All values below are estimates from a machine-learned model of what the named method would give, not calculations or measurements. Some random noise has been added.

For a system consisting of substitutional B on the Ge site and the Mn_i defect on neighbouring sites in germanium, the surrogate HSE06 neutral-pair binding energy is 1.3 eV.
The surrogate r2SCAN result for the segregation energy (negative when the best interface site is more stable than a site inside the semiconductor) of one Al atom in an interstitial position placed at the HfSi-on-SiGe(110) interface (remark: an idealized interface) is -2.5 eV.
For the nearest-neighbour pair of the Te_As substitutional defect and the Fe-on-Al substitution in AlAs, the defect-pair binding energy (all species neutral, positive for attraction) expected from surrogate HSE06 is 0.83 eV.
Based on surrogate r2SCAN, the segregation energy (minimum dopant energy over interface sites minus its energy within the semiconductor) for Se at a site normally held by Si at the plane of contact between LaSe and Si(111) (remark: an idealized interface) is estimated at about -3.04 eV.
Result for an extra Al atom between lattice sites added to a cluster of one N substituted next to a vacancy in germanium, surrogate HSE06 level, trapping energy (energy released when the neutral cluster binds one more neutral interstitial): about 5.3 eV.
